{"compound": "Sc4N2S3", "space_group": "C2/m, No. 12", "system": "T/K = 300", "method": "ML-r2SCAN", "median group speed of heat-conducting phonon modes [km s⁻¹]": 3.62}
{"compound": "ScIr3P2", "space_group": "C2/m, No. 12", "method": "ML-r2SCAN", "density of states at the Fermi level [per eV per atom]": 0.217}
{"compound": "Cu4Ag3Ru2Au3O14", "space_group": "R3m, No. 160", "method": "ML-r2SCAN", "imaginary part of the dielectric constant due to interband transitions at 5 eV": 4.54}
{"compound": "CsZnGaF6", "space_group": "Aem2, No. 39", "method": "ML-r2SCAN", "m*h,∥c [m_e]": 9.5}